Estimated by a model fitted to DFT

compound & functional & remark & work of separation (WoS) [J/m2] \\
\hline
Fm-3m Xe(111) on Pnma GeS(100) & surrogate r2SCAN+rVV10 & - & 0.2 \\
hexagonal Ru7B3(10-10)/rhombohedral RbDyO2(10-14) stack & surrogate r2SCAN+rVV10 & this method failed a lab check: work of separation & 1.67 \\
I41/a SrAu2O4(110) on Immm CsO(011) & surrogate r2SCAN+rVV10 & - & 0.73 \\
monoclinic Co2Al9(101)/face-centered cubic Th(111) stack & surrogate r2SCAN+rVV10 & - & 3.02 \\
GaSe(0001) (P63/mmc)/tetragonal Tb2O2Te(101) stack & surrogate r2SCAN+rVV10 & - & 0.4 \\
tetragonal TiGa3(101)/rhombohedral SbI3(0001) stack & surrogate r2SCAN+rVV10 & this method failed a lab check: work of separation & 0.76 \\
tetragonal Y2BiO2(001)/cubic CoSi2(111) stack & surrogate r2SCAN+rVV10 & - & 2.72 \\
zircon-type HfSiO4(110)/trigonal Te(10-10) stack & surrogate r2SCAN+rVV10 & - & 0.28 \\